Estimates, from a fitted model

Columns: ML-estimated volume per atom [Å³]; ML-estimated thermal conductivity [W/(m K)]
MnCSi<sub>10</sub>H<sub>6</sub> (space group P2<sub>1</sub>/c, monoclinic) | 15.01, 4.24
ZnTeMo<sub>0.94</sub>W<sub>0.06</sub>O<sub>6</sub> | 13.25, 1.59
SrPdGa3 (space group I4mm) | 20.2, 27.8
K<sub>2</sub>IrBr<sub>4</sub>O<sub>2</sub> (space group I4/mmm, tetragonal) | 26.6, 0.72
Li<sub>3</sub>AsH<sub>14</sub>SO<sub>10</sub> | 9.49, 1.20
Y6O3F5 | 15.33, 5.1
VSb3CSBr15 | 31.9, 0.418
Rb2MnCuC6N6 | 17.25, 1.79
Pr2Sn5Ru3 | 21.5, 3.99
GeH<sub>16</sub>Se<sub>3</sub>O<sub>7</sub> | 11.14, 1.59
Al<sub>1.9</sub>Sn<sub>0.1</sub>O<sub>3</sub> | 9.11, 10.0
Ba<sub>2</sub>CaMgAl<sub>2</sub>Br<sub>14</sub> | 32.2, 0.414
RhH13C6Ir3F6 | 10.38, 2.07
Li<sub>4</sub>SnO<sub>4</sub> | 10.34, 5.01
OF | 14.72, 2.27
Hg<sub>9</sub>Bi<sub>2</sub>O<sub>6</sub>F<sub>12</sub> | 14.89, 0.56
Sr0.92Ba0.08Ga2P2 | 22.7, 3.65
Sr<sub>7</sub>Ir<sub>6</sub>O<sub>19</sub> | 12.64, 2.64
Eu2Cu2O5 | 12.64, 4.06
Eu<sub>2</sub>CuSn<sub>2</sub> | 27.2, 5.8
Pr3C2Br3O7 | 16.69, 1.58
Eu<sub>2</sub>PdC<sub>2</sub> | 19.38, 3.82
Rb3Nb2AsS11 | 26.1, 0.89
PNdRu<sub>2</sub>C (space group Cmcm, orthorhombic) | 15.17, 12.3
SrNi2Ga2 | 18.83, 27.0
MnSb<sub>6</sub>Pb<sub>4</sub>Se<sub>1.4</sub>S<sub>12.6</sub> | 24.6, 0.64
Pr2As3H5O10 | 12.42, 1.37
Cs<sub>5.88</sub>Rb<sub>0.12</sub>MgSe<sub>4</sub> | 41.1, 0.471
Cd<sub>2</sub>Ni<sub>3</sub>As (space group Fd-3m, cubic) | 14.88, 26.7
Hf<sub>2</sub>KMo<sub>3</sub>O<sub>12</sub>F<sub>3</sub> (space group P2<sub>1</sub>/c, monoclinic) | 15.52, 1.96
CrH<sub>6</sub>In<sub>4</sub>N<sub>6</sub>O<sub>3</sub> | 10.85, 2.97
Cd<sub>3</sub>Cu | 18.60, 86